Properties predicted by machine learning for real and hypothetical materials

We ran ML-r2SCAN with HSE06's shift on amorphous Zr53Al47 oxide (remark: a learned potential made the glass; this method failed a lab check) and found that its estimated optical band gap E_g from the Tauc plot is 5.33 eV.

When TeCo15Sn4 (P4/mmm) is calculated with ML-r²SCAN, the plasma frequency is 3.24 eV.

We ran ML-r²SCAN on amorphous SiO2/HfO2 with an oxide layer of 75% Ce and 25% Ga (remark: a learned potential made the glass; this method failed a lab check; the HfO2 is largely crystalline) and found that its shift in threshold voltage is -0.407 V.

When cesium indium phosphide (Cs3InP2) (Ibam) is calculated with ML-HSE06, the enthalpy of formation is -0.40 eV per atom.